| formula | method | unrelaxed separation energy per unit area [J m⁻²] |
|---|---|---|
| NiSi2(111) contact to monolayer GaSe | ML-r2SCAN+rVV10 | 0.32 |
| Ta(111) contact to monolayer BiOBr | ML-r2SCAN+rVV10 | 0.83 |
| Cd(10-10) contact to monolayer ZrS2 | ML-r2SCAN+rVV10 | 0.52 |
| monolayer PdS2 on Ag(100) | ML-r2SCAN+rVV10 | 0.80 |
| monolayer BiOCl on ZrC(100) | ML-r2SCAN+rVV10 | 0.39 |
| Pb(111) contact to monolayer arsenene | ML-r2SCAN+rVV10 | 0.41 |
| Ir(100) contact to monolayer ZrNCl | ML-r2SCAN+rVV10 | 0.42 |
| monolayer antimonene on Td-WTe2 | ML-r2SCAN+rVV10 | 0.23 |
| Cd(10-10) contact to monolayer α-In2Se3 (octahedral In down) | ML-r2SCAN+rVV10 | 0.52 |
| Ir(100) contact to monolayer SnS | ML-r2SCAN+rVV10 | 2.86 |
| Bi(0001) contact to monolayer GaTe | ML-r2SCAN+rVV10 | 0.23 |
| Cu(110) contact to monolayer HfSe2 | ML-r2SCAN+rVV10 | 1.00 |